Neural-network predictions for real and hypothetical materials (not simulated directly):

formula  space group  functional  result
Ag<sub>4</sub>ZnW<sub>3</sub>O<sub>8</sub>  P3  ML-DFT (r2SCAN)  cohesive energy 5.17 eV/atom
Ga2S3  Cc  ML-r2SCAN+rVV10 and r2SCAN  hole polaron mass 1.98 m_e
Mn<sub>5</sub>Rh<sub>6</sub>Si  Cmmm  ML-DFT (r2SCAN)  plasmonic quality −ε1/ε2 at 633 nm 0.04
FeTa(P<sub>2</sub>O<sub>7</sub>)<sub>2</sub>  P1  ML-hybrid DFT (HSE06)  refractive index 1.71
ordered CoAl<sub>0.5</sub>In<sub>0.5</sub>  Fm-3m  ML-DFT (r2SCAN)  cohesive energy 3.93 eV/atom
dipotassium monoxide (K<sub>2</sub>O)  Fm-3m  ML-r2SCAN with spin–orbit coupling  valence spin splitting coefficient α 0.0000 eV Å
Hf15ZrO32  P1  ML-hybrid DFT (HSE06)  reflectance below the gap 0.125
Cu3Mo2O8(OH)2  P21/c  ML-DFT (r2SCAN)  predicted least direct gap slope with log volume 1.42 eV